Surrogate-model predictions

ML-predicted r²SCAN+rVV10 run on tetragonal LaOBr(001) with a tetragonal TaO₂(110) overlayer (remark: this method failed a lab check: work of separation) finished: work of separation = 0.58 J m-2
ML-predicted r²SCAN+rVV10 run on monoclinic Ni₃Sn₄(20-1) with a hexagonal ZrB₂(10-11) overlayer finished: work of separation = 2.58 J m-2
ML-predicted r²SCAN+rVV10 run on tetragonal MnO₂(100) with a hexagonal AuSn(10-10) overlayer (remark: this method failed a lab check: work of separation) finished: work of separation = 1.2 J m-2
ML-predicted r²SCAN+rVV10 run on orthorhombic SrY₂O₄(001) with a cubic Th(100) overlayer (remark: this method failed a lab check: work of separation) finished: work of separation = 1.36 J m-2
ML-predicted r²SCAN+rVV10 run on cubic ScPt(110) with a hexagonal BaAg₅(10-10) overlayer finished: work of separation = 1.83 J m-2
ML-predicted r²SCAN+rVV10 run on cubic Na(110) with an orthorhombic FeAl₆(111) overlayer finished: work of separation = 1.04 J m-2
ML-predicted r²SCAN+rVV10 run on cubic InP(110) with a cubic CsPbBr₃(110) overlayer finished: work of separation = 0.46 J m-2
ML-predicted r²SCAN+rVV10 run on I4/mmm Sr3Ti2O7(001) on I41/amd TaBO4(110) finished: work of separation = 0.53 J m-2
ML-predicted r²SCAN+rVV10 run on Os(0001) deposited on SrMoO₄(001) (remark: this method failed a lab check: a work of adhesion's change between two substrates) finished: work of separation = 0.95 J m-2
ML-predicted r²SCAN+rVV10 run on orthorhombic CaBr₂(100) with an orthorhombic AlO₂H(100) overlayer finished: work of separation = 0.41 J m-2
ML-predicted r²SCAN+rVV10 run on cubic CaTe(100) with a cubic MgSe(100) overlayer finished: work of separation = 0.36 J m-2
ML-predicted r²SCAN+rVV10 run on cubic ScRh₃(110) with a tetragonal TiAl₃(112) overlayer finished: work of separation = 4.62 J m-2